Machine-learning estimates, not calculations

Q: What does surrogate r2SCAN+rVV10 give for a trigonal titanium ditelluride (0001)/marcasite-type osmium diantimonide (010) stack (remark: this method failed a lab check: work of separation)?
A: The separation work is 0.4 J m-2.

Task: estimate the surrogate r2SCAN+rVV10 result for a β-Mo2N(001)/cubic lanthanum tristannide (100) stack.
Answer: separation work 2.2 J m-2

Q: What does surrogate r2SCAN+rVV10 give for a cubic MgAu(110)/wurtzite-derived Mg2PN3(100) stack (remark: this method failed a lab check: work of separation)?
A: The separation work is 1.1 J m-2.

Q: What does surrogate r2SCAN+rVV10 give for a hexagonal manganese antimonide (10-10)/cubic zirconia(110) stack (remark: this method failed a lab check: work of separation)?
A: The separation work is 0.7 J m-2.

Q: What does surrogate r2SCAN+rVV10 give for an antifluorite potassium telluride (111)/wolframite nickel tungstate (120) stack?
A: The separation work is 0.8 J m-2.

Task: estimate the surrogate r2SCAN+rVV10 result for I41/amd Sn(101) on R-3 CrI3(0001) (remark: this method failed a lab check: work of separation).
Answer: separation work 0.4 J m-2

Task: estimate the surrogate r2SCAN+rVV10 result for a δ-NbN(100)/thortveitite-type indium disilicate (010) stack (remark: this method failed a lab check: work of separation).
Answer: separation work 2.1 J m-2

Q: What does surrogate r2SCAN+rVV10 give for P-3m1 Ti2O(01-11) on Pm-3m LaB6(111)?
A: The separation work is 2.1 J m-2.

Task: estimate the surrogate r2SCAN+rVV10 result for a rhombohedral MgAl2Se4(0001)/scheelite calcium tungstate (101) stack.
Answer: separation work 0.3 J m-2

Task: estimate the surrogate r2SCAN+rVV10 result for an orthorhombic Pd2B(110)/anti-ThCr2Si2-type La2BiO2(101) stack.
Answer: separation work 1.7 J m-2

Task: estimate the surrogate r2SCAN+rVV10 result for an orthorhombic germanium selenide (100)/orthorhombic InSbS3(001) stack.
Answer: separation work 0.3 J m-2

Q: What does surrogate r2SCAN+rVV10 give for Fm-3m NdS(100) on I4/mmm TaNi2(001)?
A: The separation work is 2.1 J m-2.

Q: What does surrogate r2SCAN+rVV10 give for P6/mmm TaB2(0001) on Fm-3m TiN(100)?
A: The separation work is 2.9 J m-2.

Q: What does surrogate r2SCAN+rVV10 give for a tetragonal MnPd(101)/bcc chromium(100) stack?
A: The separation work is 3.3 J m-2.

Task: estimate the surrogate r2SCAN+rVV10 result for a cubic lanthanum antimonide (100)/fcc nickel(110) stack.
Answer: separation work 2.5 J m-2

Task: estimate the surrogate r2SCAN+rVV10 result for a cubic yttrium dihydride (111)/β-W(111) stack.
Answer: separation work 3.2 J m-2

Task: estimate the surrogate r2SCAN+rVV10 result for a cubic gallium antimonide (110)/rhombohedral Ba2BiSbO6(11-20) stack.
Answer: separation work 0.9 J m-2

Q: What does surrogate r2SCAN+rVV10 give for Pnma PdGe(111) on Fm-3m ZrN(100)?
A: The separation work is 2.1 J m-2.

Q: What does surrogate r2SCAN+rVV10 give for a C15 MgCu2(110)/cubic rubidium hexachloroplatinate (110) stack (remark: this method failed a lab check: work of separation)?
A: The separation work is 1.5 J m-2.

Task: estimate the surrogate r2SCAN+rVV10 result for a cubic LaRh2(110)/tetragonal tantalum tetratelluride (110) stack.
Answer: separation work 2.1 J m-2

Task: estimate the surrogate r2SCAN+rVV10 result for calcium(001)/B-terminated niobium diboride (0001) (remark: this method has passed no lab check, and failed one on pairs that react).
Answer: ideal work of separation (W_sep) 3.1 J m-2

Task: estimate the surrogate r2SCAN+rVV10 result for a tetragonal Nb5Se4(110)/α-Mg3Sb2(10-11) stack (remark: this method failed a lab check: work of separation).
Answer: separation work 0.6 J m-2

Q: What does surrogate r2SCAN+rVV10 give for a zircon-type hafnium silicate (101)/monoclinic lanthanum vanadate (010) stack?
A: The separation work is 1.5 J m-2.

Task: estimate the surrogate r2SCAN+rVV10 result for a cubic cobalt monosilicide (100)/monoclinic titanium trisulfide (10-1) stack (remark: this method failed a lab check: work of separation).
Answer: separation work 1.2 J m-2

Task: estimate the surrogate r2SCAN+rVV10 result for a cubic MgRh2O4(100)/cubic calcium selenide (100) stack.
Answer: separation work 1.9 J m-2

Q: What does surrogate r2SCAN+rVV10 give for a cubic MgSe2(100)/cubic silver oxide (100) stack?
A: The separation work is 1.6 J m-2.

Q: What does surrogate r2SCAN+rVV10 give for a hexagonal nickel nitride (0001)/fcc lead(111) stack?
A: The separation work is 2.6 J m-2.

Task: estimate the surrogate r2SCAN+rVV10 result for a cubic osmium monosilicide (100)/rhombohedral AgScO2(01-12) stack.
Answer: separation work 2 J m-2

Task: estimate the surrogate r2SCAN+rVV10 result for a hexagonal dihafnium sulfide (0001)/rhombohedral molybdenum diboride (10-14) stack.
Answer: separation work 4.3 J m-2

Q: What does surrogate r2SCAN+rVV10 give for a cubic lanthanum monoselenide (100)/rhombohedral nickel(II) sulfide (11-20) stack?
A: The separation work is 2 J m-2.

Q: What does surrogate r2SCAN+rVV10 give for an orthorhombic Pt2Ge3(001)/cubic strontium fluoride (111) stack (remark: this method failed a lab check: work of separation)?
A: The separation work is 0.4 J m-2.

Q: What does surrogate r2SCAN+rVV10 give for Pmmn RuB2(110) on P4/nmm SrHBr(001) (remark: this method failed a lab check: work of separation)?
A: The separation work is 0.4 J m-2.